Estimates only: a machine-learned model predicted what each named method would give, and no value below is a calculation or measurement. Some random noise has been added.

The interfacial segregation energy (energy at the preferred interface site, taking the semiconductor interior as zero) obtained with surrogate r2SCAN for Se on the Si sublattice at the interface of Si(110) with an overlayer of Ca (remark: an idealized interface) is -2.3 eV.
The entry for Bi substituting for Si at the interface of ZrAg (relaxed from COD 1509569) on Si(001) (remark: an idealized interface) records the surrogate r2SCAN segregation energy (minimum dopant energy over interface sites minus its energy within the semiconductor) as -1.2 eV.
The segregation energy (final minus initial energy as the dopant leaves the semiconductor interior for the best interface site) for the Ru2Si/SiGe(001) interface with Ni at an interstitial site (remark: an idealized interface), according to surrogate r2SCAN, is -1.25 eV.
For the solute segregation energy (energy with the dopant at its preferred interface site less that with it in the semiconductor) of the Gd/Si(001) heterointerface hosting Sc at an interstitial site (remark: an idealized interface), surrogate r2SCAN yields -1.0 eV.
